These calculated values have been blurred a little, so none is exact

wurtzite GaN, complex of As replacing a N atom and Mn replacing a Ga atom by approximate HSE06 -> E_C − ε(0/-1) 0.73 eV